Machine-learning estimates, not calculations

[ML-predicted r2SCAN+rVV10] TmIn₃(111) [Pm-3m] on top of ScCl₃(0001) [R-3] (remark: this method failed a lab check: work of separation): interfacial work of separation = 0.39 J/m2
[ML-predicted r2SCAN+rVV10] Pd(111) on a B-terminated YB₂(0001) substrate (remark: this method has passed no lab check, and failed one on pairs that react): interfacial work of separation = 4.94 J/m2
[ML-predicted r2SCAN+rVV10] MgB₂(10-11) [P6/mmm] on top of CaO₂H₂(0001) [P-3m1] (remark: this method failed a lab check: work of separation): interfacial work of separation = 0.46 J/m2
[ML-predicted r2SCAN+rVV10] Na(110) [Im-3m] on top of Zr₃GeO₈(001) [I-42m] (remark: this method failed a lab check: work of separation): interfacial work of separation = 1.64 J/m2
[ML-predicted r2SCAN+rVV10] MnIr(110) [P4/mmm] on top of CoSn₂(100) [I4/mcm]: interfacial work of separation = 2.79 J/m2
[ML-predicted r2SCAN+rVV10] Al(111) on a Nb₂O₅(111) substrate (remark: this method failed a lab check: a work of adhesion's change between two substrates): interfacial work of separation = 1.1 J/m2
[ML-predicted r2SCAN+rVV10] PtCoO₂(01-12) [R-3m] on top of Cu₃PSe₄(010) [Pmn2₁] (remark: this method failed a lab check: work of separation): interfacial work of separation = 1.18 J/m2
[ML-predicted r2SCAN+rVV10] Rh(110) [Fm-3m] on top of Pt₃Ge(101) [I4/mcm]: interfacial work of separation = 3.88 J/m2
[ML-predicted r2SCAN+rVV10] Fm-3m ErSb(100) on P63/mmc Re(10-10): interfacial work of separation = 2.77 J/m2
[ML-predicted r2SCAN+rVV10] P42/mnm CrO2(110) on Pmmm KAuO2(010) (remark: this method failed a lab check: work of separation): interfacial work of separation = 0.69 J/m2
[ML-predicted r2SCAN+rVV10] TiSi₂(111) [Fddd] on top of ScPd₃(110) [Pm-3m]: interfacial work of separation = 3.75 J/m2
[ML-predicted r2SCAN+rVV10] Ta₄AlC₃(0001) [P6₃/mmc] on top of V₃Ge(110) [Pm-3n]: interfacial work of separation = 4.67 J/m2
[ML-predicted r2SCAN+rVV10] P6/mmm LaZn5(10-10) on I4/mmm TiH2(101): interfacial work of separation = 1.59 J/m2
[ML-predicted r2SCAN+rVV10] Cr(110) on Ta-ended TaB2(0001) (aluminium diboride structure) (remark: this method has passed no lab check, and failed one on pairs that react): interfacial work of separation = 5.01 J/m2
[ML-predicted r2SCAN+rVV10] NbAs(101) [I4₁md] on top of Cs(100) [Im-3m]: interfacial work of separation = 1.41 J/m2
[ML-predicted r2SCAN+rVV10] HfIr₃(111) [Pm-3m] on top of Li(111) [Im-3m]: interfacial work of separation = 2.78 J/m2